Estimated by a model fitted to DFT

Task: estimate the ML-estimated r2SCAN+rVV10 result for Fm-3m Rh(111) on R-3m Bi(0001).
Answer: ideal work of separation 1.58 J m-2

Task: estimate the ML-estimated r2SCAN+rVV10 result for Pnnm RuSb2(010) on P42/mnm SnO2(101).
Answer: ideal work of separation 0.97 J m-2

Q: What does ML-estimated r2SCAN+rVV10 give for a film of NiTe2(0001) on GeSb2Te4(0001) (remark: this method failed a lab check: work of separation)?
A: The ideal work of separation is 0.3 J m-2.

Task: estimate the ML-estimated r2SCAN+rVV10 result for Im-3m Cr(111) on P6/mmm ScB2(0001).
Answer: ideal work of separation 5.56 J m-2

Task: estimate the ML-estimated r2SCAN+rVV10 result for a film of LiAlGe(110) on RbAu(110).
Answer: ideal work of separation 0.93 J m-2

Q: What does ML-estimated r2SCAN+rVV10 give for a film of Hf3Al3C5(0001) on cubic ZrO2(111) (remark: this method failed a lab check: work of separation)?
A: The ideal work of separation is 2.44 J m-2.

Task: estimate the ML-estimated r2SCAN+rVV10 result for a film of YSe(100) on tetragonal PbTiO3(100) (remark: this method failed a lab check: work of separation).
Answer: ideal work of separation 2.53 J m-2

Task: estimate the ML-estimated r2SCAN+rVV10 result for a film of Fe3Al2Si4(010) on TiSb2(110).
Answer: ideal work of separation 2.28 J m-2

Q: What does ML-estimated r2SCAN+rVV10 give for a film of TiRe(100) on CaAg(010)?
A: The ideal work of separation is 2.74 J m-2.

Q: What does ML-estimated r2SCAN+rVV10 give for a film of PaIr3(111) on Si(111) (remark: this method failed a lab check: work of separation)?
A: The ideal work of separation is 3.63 J m-2.

Q: What does ML-estimated r2SCAN+rVV10 give for a film of CoAl(111) on Pt2Ge3(100)?
A: The ideal work of separation is 4.23 J m-2.

Task: estimate the ML-estimated r2SCAN+rVV10 result for a film of FePd(101) on SrS(100) (remark: this method failed a lab check: work of separation).
Answer: ideal work of separation 1 J m-2

Task: estimate the ML-estimated r2SCAN+rVV10 result for a film of AgAlTe2(101) on cubic C(110).
Answer: ideal work of separation 1.9 J m-2

Task: estimate the ML-estimated r2SCAN+rVV10 result for a film of Mo3B2(201) on TiTc(110).
Answer: ideal work of separation 5.56 J m-2

Task: estimate the ML-estimated r2SCAN+rVV10 result for a film of InF3(01-12) on Sr3V2O8(0001).
Answer: ideal work of separation 0.74 J m-2

Task: estimate the ML-estimated r2SCAN+rVV10 result for a film of SrSe(100) on Li3TaO4(001).
Answer: ideal work of separation 0.78 J m-2

Task: estimate the ML-estimated r2SCAN+rVV10 result for a film of KHoS2(10-14) on BaMgF4(010).
Answer: ideal work of separation 0.73 J m-2

Task: estimate the ML-estimated r2SCAN+rVV10 result for a film of V2AlC(0001) on Rb2HgO2(101) (remark: this method failed a lab check: work of separation).
Answer: ideal work of separation 2.64 J m-2

Task: estimate the ML-estimated r2SCAN+rVV10 result for a film of CaO(100) on triclinic HfZrO4(001) [baddeleyite (001)].
Answer: ideal work of separation 1.03 J m-2

Q: What does ML-estimated r2SCAN+rVV10 give for Pb(111) on top of Ta3N5(110) (pseudobrookite structure) (remark: this method failed its lab check)?
A: The ideal work of separation is 0.82 J m-2.

Task: estimate the ML-estimated r2SCAN+rVV10 result for a film of YIr2(111) on YbIn(100).
Answer: ideal work of separation 3.1 J m-2

Task: estimate the ML-estimated r2SCAN+rVV10 result for a film of ZrB2(10-11) on SiO2(101) (I-42d) (remark: this method failed a lab check: work of separation).
Answer: ideal work of separation 2.35 J m-2

Task: estimate the ML-estimated r2SCAN+rVV10 result for F-43m NiMnSb(110) on Pm-3m CoAl(110).
Answer: ideal work of separation 3.64 J m-2

Task: estimate the ML-estimated r2SCAN+rVV10 result for Pm-3m HfRu(100) on I-42d CuInSe2(110) (remark: this method failed a lab check: work of separation).
Answer: ideal work of separation 2.56 J m-2